Every entry in this file is a machine-learned estimate of what the listed functional would return, not a calculated or measured result. Some random noise has been added.

Estimated r2SCAN segregation energy (negative when the best interface site is more stable than a site inside the semiconductor) for interstitial Ta sitting between the Sc5Sn3 (relaxed from COD 8104090) film and the Si(001) surface (remark: an idealized interface): -1.9 eV.
Within estimated r2SCAN, the best-site segregation energy for the Ti_i defect at the boundary between Ge(001) and a film of Ta2Ni (remark: an idealized interface) comes to -2.2 eV.
The estimated r2SCAN data give the segregation energy (best interface site versus semiconductor bulk, negative values favour pile-up) for a single F interstitial at the boundary between Si(110) and a film of Er3Si5 (remark: an idealized interface) as -3.50 eV.
If you need the segregation energy for N on a host lattice site located at the Ge(001)/Au2Ga boundary (remark: an idealized interface), estimated r2SCAN gives -1.8 eV.
Turning to the Ti (hcp)/Si(001) heterointerface hosting substitutional Bi on the Si site (remark: an idealized interface), the estimated r2SCAN interface segregation energy (lowest-energy interface site minus semiconductor bulk site) amounts to -1.4 eV.
With the estimated r2SCAN functional, the segregation energy per atom (most stable interface position minus a position inside the semiconductor) for one Fe atom in an interstitial position at the Pt (fcc)/Si(110) interface (remark: an idealized interface) works out to about -1.7 eV.
For a substitutional In atom at the FeB4/Si(110) interface (remark: an idealized interface), we find the estimated r2SCAN minimum segregation energy (interface minus semiconductor interior, at the most favourable site) to be about -1.3 eV.
Method: estimated r2SCAN; property: interfacial dopant segregation energy; structure: the Zr_i defect at an interface site in the NbB2/Si(110) stack (remark: an idealized interface); value: -2.2 eV.
The short answer is that the estimated r2SCAN segregation energy (dopant energy at the best interface site minus that inside the semiconductor) for an interstitial Fe atom at the plane of contact between TaAl3 and Si(001) (remark: an idealized interface) is -1.9 eV.
At the estimated r2SCAN level, the segregation energy per dopant atom for Sn at a site normally held by Si in the interfacial region of YSb/SiGe(110) (remark: an idealized interface) is -1.0 eV.
